Approximate values from a learned model for possibly hypothetical materials (not calculations)

| Crystal | Symmetry | Functional | Minimum plasma energy ħω_p [eV] |
|---|---|---|---|
| SnAlNb5Ta | Pmm2 | ML-r2SCAN | 2.90 |
| Ni12MoGe3 | P4/mmm | ML-r2SCAN | 1.47 |
| Al12CoMg16 | Cm | ML-r2SCAN | 2.97 |
| Rh2Pd3CoFeAl2Ta2 | Pm | ML-r2SCAN | 1.99 |
| CuPd6Co2 | Fmmm | ML-r2SCAN | 5.48 |
| Co2La4N | C2/m | ML-r2SCAN | 1.50 |
| Ir14Ni14Fe2MnY | R3m | ML-r2SCAN | 1.97 |
| Pt4CoNbSc4 | C2/m | ML-r2SCAN | 2.30 |
| Pd8NiZn4Al2Th3 | C2/m | ML-r2SCAN | 2.80 |
| La3Sb2Al3 | C2/m | ML-r2SCAN | 1.69 |
| ZnAg3Mg4 | Pmm2 | ML-r2SCAN | 6.47 |
| Zn2NiZr6H10 | P-62c | ML-r2SCAN | 1.64 |
| Lu8GeBi3Te4 | R-3m | ML-r2SCAN | 3.81 |
| Sc4Ru2PdSn | R-3m | ML-r2SCAN | 3.57 |
| CrY2N3 | I4/mmm | ML-r2SCAN | 0.65 |
| Bi2AuAgSr2 | P-6m2 | ML-r2SCAN+rVV10 | 0.34 |
| BaTi2Ni2Sn6P11 | P21 | ML-r2SCAN | 0.75 |
| Ni15HfGe4 | P4/mmm | ML-r2SCAN | 1.28 |
| Mg6Fe6Cu7Ir9 | Cmmm | ML-r2SCAN | 2.36 |
| Nb3CrMg2 | P4/mmm | ML-r2SCAN | 2.20 |
| PdNiU2Rb2Se6 | P-42m | ML-r2SCAN+rVV10 | 0.04 |
| Al7Y2 | R-3m | ML-r2SCAN | 3.30 |
| SrZr3Cu2Ni5 | Imma | ML-r2SCAN | 2.19 |
| Ni6Cr3V4Hf3Ge8 | P-6m2 | ML-r2SCAN | 0.93 |
| Ga2Ni7Y | I4/mmm | ML-r2SCAN | 2.76 |
| Hf4ZnNiPd2 | Cmcm | ML-r2SCAN | 2.31 |
| La5Mg3Zn8Si7 | P-1 | ML-r2SCAN | 1.96 |
| TaCrW3 | Pmm2 | ML-r2SCAN | 4.89 |
| Ca2BeO2 | I4/mmm | ML-r2SCAN+rVV10 | 0.79 |
| Ga3In6Ba2 | P-62m | ML-r2SCAN | 2.77 |
| Cr2PdTe5 | Cmcm | ML-r2SCAN+rVV10 | 1.59 |
| Ba2Au4Zn3Co | P-4m2 | ML-r2SCAN | 2.31 |